Estimated by a model fitted to DFT

crystal, theory, remark, work of separation [J/m²]
Fddd TiSi2(001) on R-3 BaSnF6(11-20), ML-r2SCAN+rVV10, this method failed a lab check: work of separation, 0.69